However they are worded, all statements below give machine-learned estimates of the named method's results, not calculations or measurements. Some random noise has been added.

The interface segregation energy (referenced to the dopant inside the semiconductor, negative if the best interface site attracts it) for an extra B atom between lattice sites at the junction of LaGe (relaxed from COD 7222537) and SiGe(001) (remark: an idealized interface), according to ML-estimated r2SCAN, is -3.07 eV.
For SiGe, ordered as zinc blende (the real alloy is random) containing the Mg-on-Ge substitution and a single Ag atom replacing Si as nearest neighbours, the defect-pair binding energy (all species neutral, positive for attraction) expected from ML-estimated HSE06 is about 1.3 eV.
Applied to the Au interstitial next to the Au_i defect in germanium (remark: all defects neutral), ML-estimated HSE06 gives the pairwise binding energy as about 1.7 eV.
ML-estimated r2SCAN predicts the best-site segregation energy for an interface between NiSi (MnP type) and Ge(110) containing an interstitial F atom (remark: an idealized interface) to be -0.77 eV.
Method: ML-estimated HSE06; property: neutral complex binding energy; structure: a single Zr atom replacing Si and Mo on the Si sublattice in adjacent positions in the HfSiO4 lattice; value: 0.4 eV.
ML-estimated r2SCAN | a single Cr interstitial in the interfacial region of Sb/Si(110) (remark: an idealized interface) | interfacial segregation energy | -0.1 eV
The ML-estimated HSE06 result for the pairing energy (isolated neutral defects minus neutral pair, positive if bound) of the 1NN complex of O on the Ge sublattice with Se occupying one Ge site in SiGe is 1.7 eV.
Density functional theory with ML-estimated HSE06 puts the binding energy (separated minus paired, all defects neutral) for Zr on the Mg sublattice and an interstitial Ni atom on neighbouring sites in rock-salt MgO at 2.11 eV.
